Estimates, from a fitted model

# ML-estimated thermal conductivity [W/mK]; ML-estimated characteristic Debye temperature [K]; ML-estimated shear modulus G [GPa]; ML-estimated atomic volume [Å³]
Li2CdSi: 2.5 345 28.8 16.79
Cu0.75Ag0.2Ga0.95In0.05Te2: 2.5 215 22.8 27.7
CdBi2Rh2Se7: 0.9 188 22.4 23.6
AlTlO3: 5.9 449 83 10.79
Mo0.87Lu0.13O2: 5.1 492 76 11.44
In0.96Tm0.04BO3: 11 528 69 10.51
LiHoS2 [R-3m, no. 166]: 2.9 312 32.6 20.4
Er6NiTe2 [P-62m, no. 189]: 2.9 187 26.6 25.8